Values estimated by a neural network for possibly hypothetical materials (not first-principles results)

With ML-r2SCAN+rVV10 with HSE06 band edges, we obtain for Cmcm Ta3N5(001) on P41212 SiO2(101) a valence offset (film less substrate) of 2.48 eV. With ML-r2SCAN+rVV10 with HSE06 band edges, we obtain for the orthorhombic CsS (101)/rhombohedral RhF₃ (01-12) heterojunction a valence offset (film less substrate) of 1.33 eV. Calculations on the half-Heusler ZrCoBi (110)/rock-salt MgO (100) heterojunction with ML-r2SCAN+rVV10 with HSE06 band edges yield a valence offset (film less substrate) of 3.37 eV. With ML-r2SCAN+rVV10 with HSE06 band edges, we obtain for the cubic ScPdSb (110)/cubic NaCl (100) heterojunction a valence offset (film less substrate) of 5.18 eV. Calculations on the chalcopyrite AgInTe₂ (110)/hexagonal ZnS (0001)A [4H polytype] heterojunction with ML-r2SCAN+rVV10 with HSE06 band edges yield a valence offset (film less substrate) of 1.37 eV. Calculations on the monoclinic In₂Ge₂O₇ (010)/pyroxene-type BiGaO₃ (100) heterojunction, coincidence cell 3 with ML-r2SCAN+rVV10 with HSE06 band edges yield a valence offset (film less substrate) of -1.46 eV. Calculations on the spinel Mg₂GeO₄ (110)/tetragonal BaS₃ (100) heterojunction, coincidence cell 2 with ML-r2SCAN+rVV10 with HSE06 band edges yield a valence offset (film less substrate) of -2.52 eV. Calculations on the δ-ZnCl₂ (010)/monoclinic SrGa₄O₇ (100) heterojunction, coincidence cell 2 with ML-r2SCAN+rVV10 with HSE06 band edges yield a valence offset (film less substrate) of -0.61 eV. Calculations on the tetragonal NdOBr (001)/tetragonal CuGaTe₂ (110) heterojunction with ML-r2SCAN+rVV10 with HSE06 band edges (remark: 4f levels left out) yield a valence offset (film less substrate) of -2.73 eV. With ML-r2SCAN+rVV10 with HSE06 band edges, we obtain for R-3m CsICl2(0001) on P-3m1 HfS2(0001) a valence offset (film less substrate) of 0.47 eV. Calculations on the rhombohedral LaAlO₃ (01-12)/orthorhombic RuSb₂ (110) heterojunction with ML-r2SCAN+rVV10 with HSE06 band edges yield a valence offset (film less substrate) of -2.22 eV. With ML-r2SCAN+rVV10 with HSE06 band edges, we obtain for Pmc21 AlInN2(100) [wurtzite (11-20)] on Fd-3m Si(100), fit 3 a valence offset (film less substrate) of -1.59 eV.